Estimates, from a fitted model

For each compound: ML-estimated characteristic Debye temperature [kelvin]; ML-estimated rigidity modulus [GPa]; ML-estimated compression modulus [GPa]; ML-estimated melting point T_m [kelvins]; ML-estimated linear coefficient of thermal expansion [10⁻⁶ K⁻¹]
Cs2Ti6O13 | 478, 58, 120, 1731, 10.1
Ca8Zn2Ge4RuO20 | 425, 36.7, 100, 1694, 8.4
Cu0.8Al2Fe0.2O4 | 691, 91, 200, 1763, 6.2
Ba0.92Ni4Sb2.6Sn9.4 | 254, 40.0, 80, 1039, 14.2
Tl2Pd3 | 198, 30.1, 110, 1093, 17.3
CaRhIn5 | 233, 34.2, 67, 1157, 16.6
La3Sb4Pt3 | 221, 36.4, 100, 1808, 13.2
LuOs3C2 | 324, 115, 270, 2499, 6.0
CsSb2 | 132, 8.5, 16, 936, 26.1
VMo2 | 421, 88, 240, 2428, 6.4
NbGaPd2 | 197, 38.5, 170, 1587, 13.1
YPSn | 299, 39.0, 73, 1573, 12.4
La3Ni2Se2N3 | 291, 47.4, 100, 1706, 12.2
TaSb | 300, 74, 140, 2035, 7.6
Nb1.96Fe1.04 (space group P6_3/mmc) | 390, 75, 200, 1835, 8.2
NbSiNi (space group Ima2) | 477, 111, 200, 2043, 9.2